# Approximate values from a learned model for materials that may not exist

Calculations on the CaS (100)/trigonal Si3N4 (10-10) interface with ML-r2SCAN+rVV10 (remark: this method failed a lab check) yield a work of separation of 1.32 J/m². Calculations on amorphous 52.2HfO2·31.5SrO·8.7Al2O3·7.6ZrO2 with ML-r2SCAN with HSE06's shift (remark: a learned potential made the glass; this method failed a lab check) yield a predicted Tauc gap of 5.52 eV. With ML-HSE06 hybrid DFT, we obtain for Na4V2MoSO14 [C2/c] an electronic permittivity of 2.89. Calculations on the (103) face of Nb3Fe10Te2AsPd5 [P4/mmm, No. 123] with ML-r2SCAN meta-GGA yield an adsorption energy of H by r2SCAN of -0.70 eV.